Properties predicted by machine learning (not calculations):

With ML-HSE06, we obtain for C$_{16}$H$_{13}$BrO$_2$S (P$\bar{1}$) a predicted energy gap of 3.77 eV.
With ML-HSE06, we obtain for Tl$_2$Hg$_3$Br$_8$ (C2/m) a predicted energy gap of 3.03 eV.
Calculations on C17H12ClNO (P-1) with ML-HSE06 yield a predicted energy gap of 3.26 eV.
With ML-HSE06, we obtain for Sn3SiO5 (P2/c) a predicted energy gap of 2.25 eV.
With ML-HSE06, we obtain for Ni$_{11}$Pt$_2$Ge$_{17}$O$_{48}$ (P1) a predicted energy gap of 2.88 eV.
Calculations on NaRaTiNbO$_6$ (F$\bar{4}$3m) with ML-HSE06 yield a predicted energy gap of 3.17 eV.
With ML-HSE06, we obtain for Cs$_2$HPO$_4$·2H$_2$O (P2$_1$/c) a predicted energy gap of 6.66 eV.
Calculations on Ca$_7$Ag$_8$Be(AsO$_4$)$_8$ (P1) with ML-HSE06 yield a predicted energy gap of 3.07 eV.